Surrogate-model predictions

We ran ML-predicted r²SCAN+rVV10 on a CoPt (001)/BaSe (100) stack (remark: this method failed a lab check: work of separation) and found that its work of separation is 1.31 J/m². When Pmc21 InGaN2(100) [wurtzite (11-20)] on R-3m B6As(01-12) is calculated with ML-predicted r²SCAN+rVV10, the work of separation is 3.31 J/m². We ran ML-predicted r²SCAN+rVV10 on P63/mmc Ru2B3(10-12) on Cmc21 WP2(010) and found that its work of separation is 2.59 J/m². When P6/mmm ZrB2(11-20) on P63/m Nb3S4(11-20) is calculated with ML-predicted r²SCAN+rVV10, the work of separation is 2.05 J/m².